Output of a DFT surrogate for possibly hypothetical materials (not first-principles results)

With ML-r2SCAN meta-GGA, we obtain for AuAgY$_{3}$Ba (Pmc2$_{1}$, orthorhombic) an ε″(633 nm) of 13.7.

With ML-r2SCAN meta-GGA, we obtain for SrMoN2 (Pbcm) a B/G ratio of 1.96.

Calculations on Sc$_{2}$CuCsS$_{4}$ (P4$_{2}$/nmc, tetragonal) with ML-r2SCAN+rVV10 yield a phonon free energy F$_{ph}$(1000 K) of -368 meV/atom.

Calculations on an AlN(10$\bar{1}$0)/rhombohedral InSe(0001) junction with ML-r2SCAN+rVV10 with HSE06 band edges yield a conduction band offset ΔE$_{c}$ (positive if lower in InSe) of 3.78 eV.